README: all listed values are machine-learned estimates of what the stated method would give and should not be cited as calculations or measurements. Some random noise has been added.

Density functional theory with ML-estimated r2SCAN+rVV10 puts the relaxed adhesion energy (work per area to split the interface, minimized over which surface keeps the impurity) for the Ni(111)/IrO2(110) (rutile structure) junction incorporating a sheet density of 7.5e14 S atoms per cm² (remark: this method has passed no lab check, and failed one on pairs that react) at 1.4 J/m².
When Sn(100) on Ta-ended aluminium diboride-type TaB2(0001) with N at a coverage of 0.30 ML trapped beneath the film (remark: not checked against measurements) is treated with ML-estimated r2SCAN, the relaxed adhesion energy (work per area to split the interface, minimized over which surface keeps the impurity) is 2.0 J/m².
For the segregation energy (energy change on moving the dopant from inside the semiconductor to its most stable interface site) of one Zr atom in an interstitial position at the interface of Si(001) with an overlayer of Sc (hcp) (remark: an idealized interface), ML-estimated r2SCAN yields about -1.18 eV.
The value we adopt for the ML-estimated r2SCAN relaxed separation work (lower of the values for leaving the impurity on the film or on the substrate) of Au(001) on aluminium diboride-type ScB2(10-11) with 8.6e14 O atoms per square centimetre where the two meet (remark: not checked against measurements) is about 0.6 J/m².
With ML-estimated HSE06, the sequential binding energy (energy with which the preformed neutral cluster holds one further neutral interstitial) for an interstitial W atom trapped by a single P4V defect in Si is 1.5 eV.
When interstitial Mn trapped by a single Mg4V defect in Ge (Fd-3m) is treated with ML-estimated HSE06, the interstitial detachment energy (cost of moving the added interstitial far from the cluster, all species neutral) is 2.34 eV.
Modelling the Se_Si substitutional defect at the SiGe(001) face beneath a layer of amorphous Hf0.9Si0.1O1.45N0.36 (remark: an idealized interface; a learned potential made the glass) with ML-estimated r2SCAN, one finds that the bulk-to-interface segregation energy is -1.3 eV.
For reference, the ML-estimated HSE06 binding energy (separated minus paired, all defects neutral) for one H atom in an interstitial position paired with an interstitial Zr atom at nearest-neighbour distance in CaF2 (Fm-3m) is 2.39 eV.
The short answer is that the ML-estimated r2SCAN segregation energy (final minus initial energy as the dopant leaves the semiconductor interior for the best interface site) for CaGe2 (CaSi2 type) on Si(111) with one Cl atom in an interstitial position at the interface (remark: an idealized interface) is -3.1 eV.
The table lists the ML-estimated HSE06 binding energy (cost of moving the two defects far apart, all species neutral) for a defect pair in hafnon, HfSiO4 with an extra Pd atom between lattice sites next to an interstitial Ti atom as 1.96 eV.
We consider an interstitial N atom trapped by a dopant-vacancy complex of composition AlV in germanium, for which the ML-estimated HSE06 interstitial detachment energy (cost of moving the added interstitial far from the cluster, all species neutral) is 3.7 eV.
